Rough figures, taken from calculations and perturbed at random

Calculations on the complex formed by a Sr-on-Hf substitution and a Sr-on-Hf substitution in monoclinic hafnium dioxide with approximate HSE06 hybrid DFT yield a binding energy (positive if they attract) (Fermi level at the conduction band's bottom) of -0.2 eV.
With approximate r2SCAN meta-GGA, we obtain for the Ga–vacancy pair moving on the Si sublattice in 4H-carborundum (P6<sub>3</sub>mc) (doubly negative, unpaired electrons: 3) (remark: The lowest form has the vacancy as far from the guest as the definition allows, so they may repel, and be kept together only by the definition; At the lowest form or the saddle a carrier is only weakly bound, and spreads over much of the supercell; If the spin changes on the way, to 1 unpaired electrons, the barrier in r2SCAN could be as low as 3.64 eV; If the spin changes on the way, to 1 unpaired electrons, the barrier in HSE06 could be as low as 3.52 eV) a migration barrier (within the (0 0 1) plane) of 3.18 eV.